Machine-learning estimates, not calculations

{"compound": "4H-SiC", "space_group": "P63mc", "system": "Cl on Si's site next to S on Si's site", "method": "estimated HSE", "remark": "shallow levels aren't counted", "ε(0/1+) − Ev [eV]": 2.26}